Estimates for ideal, clean interfaces

Q: What does surrogate r²SCAN+rVV10 give for a FePd(101) (P4/mmm)/CuAl2(110) (I4/mcm) junction?
A: The W_sep is 3.65 J/m².

Q: What does surrogate r²SCAN+rVV10 give for a CdZnTe2(100) (P-4m2) [zincblende (110)]/InSb(110) (F-43m) junction?
A: The W_sep is 0.9 J/m².